Machine-learning estimates, not calculations

Crystal	Space group	Case	Functional	Result
LiTaO3	-	Co_int [0], rhombohedral	ML-r2SCAN	energy barrier for diffusion (excluding formation) 0.71 eV
In2O3	Ia-3	migration of interstitial H, bixbyite, charge +1	estimated r2SCAN	diffusion barrier 0.77 eV